K-ended KMgF3(001) covered by TiN(001) by ML-r2SCAN+rVV10 (remark: this method failed a lab check) => ideal work of separation 0.31 J m-2
polar orthorhombic hafnia-structured ZrO2(110) covered by Rh(001) by ML-r2SCAN+rVV10 (remark: this method failed a lab check) => ideal work of separation 1.96 J m-2
Sc2O3(110) covered by Al3Sc(111) by ML-r2SCAN+rVV10 (remark: this method failed a lab check) => ideal work of separation 1.14 J m-2
MgWO4(010) covered by Li(110) by ML-r2SCAN+rVV10 (remark: this method failed a lab check) => ideal work of separation 1.09 J m-2
Cr(110) on TiSi(001) (FeB structure) by ML-r2SCAN+rVV10 (remark: this method failed a lab check) => ideal work of separation 3.57 J m-2
Nb(110) on Na2O(110) (antifluorite structure) by ML-r2SCAN+rVV10 (remark: this method failed a lab check) => ideal work of separation 1.67 J m-2
Mo(110) on WO3(−101) (monoclinic tungsten trioxide structure) by ML-r2SCAN+rVV10 (remark: this method failed a lab check) => ideal work of separation 1.69 J m-2
Nb-ended Nb2AlC(0001) covered by Pd(001) by ML-r2SCAN+rVV10 (remark: this method failed a lab check) => ideal work of separation 5.69 J m-2